1. rhombohedral YCoSi$_{3}$Mo$_{2}$O$_{14}$ (space group R$\bar{3}$): ML-DFT (r2SCAN) estimated dE_g^dir/d ln V 0.32 eV
2. triclinic Ba$_{2}$MnN$_{3}$ (barium manganese nitride) (space group P$\bar{1}$): ML-DFT (r2SCAN) estimated dE_g^dir/d ln V 0.29 eV
3. NaCo2F6 (space group I41/acd): ML-r2SCAN+U estimated dE_g^dir/d ln V 0.70 eV
4. triclinic Rb$_{2}$Te$_{3}$O$_{7}$ (space group P$\bar{1}$): ML-DFT (r2SCAN) estimated dE_g^dir/d ln V 0.70 eV
5. monoclinic V(AsI$_{4}$)$_{2}$ (space group C2/m): ML-r2SCAN+rVV10 estimated dE_g^dir/d ln V 0.53 eV
6. rhombohedral TlCd(AsO$_{2}$)$_{3}$ (space group R3): ML-DFT (r2SCAN) estimated dE_g^dir/d ln V 1.45 eV
7. triclinic Tb$_{2}$Cu(SeO$_{4}$)$_{2}$(TeO$_{3}$)$_{2}$ (space group P$\bar{1}$): ML-DFT (r2SCAN) (remark: 4f levels left out) estimated dE_g^dir/d ln V -0.80 eV
8. AsPS (space group P1): ML-r2SCAN+rVV10 estimated dE_g^dir/d ln V 2.14 eV
9. triclinic SrZnSi$_{3}$O$_{8}$ (space group P$\bar{1}$): ML-DFT (r2SCAN) estimated dE_g^dir/d ln V -2.84 eV
10. orthorhombic AgCd$_{2}$AlS$_{4}$ (silver cadmium aluminum sulfide) (space group Cmmm): ML-r2SCAN+rVV10 estimated dE_g^dir/d ln V -2.52 eV
11. monoclinic Ni$_{2}$Mn$_{3}$O$_{8}$ (nickel manganese oxide) (space group C2/m): ML-r2SCAN+U estimated dE_g^dir/d ln V -1.60 eV
12. orthorhombic Y$_{8}$SiSn$_{3}$S$_{20}$ (space group Pbam): ML-DFT (r2SCAN) estimated dE_g^dir/d ln V -0.73 eV
13. rhombohedral Sb$_{2}$NiGaO$_{6}$ (space group R3): ML-r2SCAN+U estimated dE_g^dir/d ln V 0.70 eV
14. rhombohedral cadmium selenide (space group R3m): ML-r2SCAN+rVV10 estimated dE_g^dir/d ln V -2.16 eV
15. rhombohedral CaSbP$_{2}$Se$_{6}$ (space group R3): ML-r2SCAN+rVV10 estimated dE_g^dir/d ln V 1.06 eV
16. tetragonal Na$_{5}$LuTe$_{4}$O$_{16}$ (space group I4$_{1}$/a): ML-DFT (r2SCAN) estimated dE_g^dir/d ln V -5.10 eV
17. monoclinic Na$_{2}$LaCeSe$_{4}$ (sodium lanthanum cerium selenide) (space group P2/m): ML-r2SCAN+rVV10 estimated dE_g^dir/d ln V 1.24 eV
18. monoclinic Hf$_{2}$O$_{2}$SeS (space group P2$_{1}$): ML-DFT (r2SCAN) estimated dE_g^dir/d ln V 0.47 eV
19. tetragonal LaBiOTe$_{2}$ (space group P4/nmm): ML-r2SCAN+rVV10 estimated dE_g^dir/d ln V 1.70 eV
20. trigonal Ca$_{16}$Sn$_{3}$GeTe$_{20}$ (space group P312): ML-r2SCAN+rVV10 estimated dE_g^dir/d ln V 2.66 eV
21. monoclinic NaGdP$_{2}$O$_{7}$ (space group P2$_{1}$/c): ML-DFT (r2SCAN) estimated dE_g^dir/d ln V -4.04 eV
22. monoclinic LaGa$_{2}$AlO$_{6}$ (lanthanum gallium aluminum oxide) (space group C2/c): ML-DFT (r2SCAN) estimated dE_g^dir/d ln V -3.67 eV
23. Ga3Ni3Sn4B2O18 (space group P212121): ML-r2SCAN+U estimated dE_g^dir/d ln V -2.66 eV
24. monoclinic TiSnO$_{4}$ (titanium tin oxide) (space group C2/m): ML-r2SCAN+rVV10 estimated dE_g^dir/d ln V -2.99 eV